Estimated by a model fitted to DFT

Within ML-predicted HSE06, aluminum incorporated on the tungsten sublattice adjacent to beryllium incorporated on the tungsten sublattice (Al(W)–Be(W)) in 2H-WS2 (P63/mmc, #194) (remark: shallow levels aren't counted) is found to have an E_CBM - E(2-/3-) of 0.32 eV.
Within ML-HSE06, Ga on Si's site next to Ta on Si's site in zinc-blende SiGe (F-43m) (an ordered alloy) (remark: shallow levels aren't counted) is found to have an E_CBM - E(0/1-) of 0.11 eV.
Sulfur incorporated on the nitrogen sublattice adjacent to tantalum incorporated on the gallium sublattice (S(N)–Ta(Ga)) in wurtzite GaN (P63mc, #186) was studied in surrogate HSE06 (remark: shallow levels aren't counted), where its E_CBM - E(3+/2+) equals 1.43 eV.
Lutetium incorporated on the hafnium sublattice adjacent to phosphorus incorporated on the hafnium sublattice (Lu(Hf)–P(Hf)) in monoclinic HfO2 was studied in ML-estimated HSE06 (remark: shallow levels aren't counted), where its E_CBM - E(2+/1+) equals 5.43 eV.
Within estimated HSE06, barium incorporated on the aluminum sublattice adjacent to zinc incorporated on the aluminum sublattice (Ba(Al)–Zn(Al)) in wurtzite AlN (P63mc, #186) (remark: shallow levels aren't counted) is found to have an E_CBM - E(0/1-) of 4.14 eV.
Selenium incorporated on the oxygen sublattice adjacent to zirconium incorporated on the lanthanum sublattice (Se(O)–Zr(La)) in A-La2O3 was studied in surrogate HSE06 (remark: shallow levels aren't counted), where its E_CBM - E(7+/5+) equals 4.74 eV.
Within ML-HSE06, Cl on C's site next to Sb on C's site in 4H-SiC (P63mc) (remark: shallow levels aren't counted) is found to have an E_CBM - E(4+/3+) of 1.82 eV.
Within ML-HSE06, barium incorporated on the zirconium sublattice adjacent to strontium incorporated on the zirconium sublattice (Ba(Zr)–Sr(Zr)) in monoclinic ZrO2 (remark: shallow levels aren't counted) is found to have an E_CBM - E(2-/4-) of 3 eV.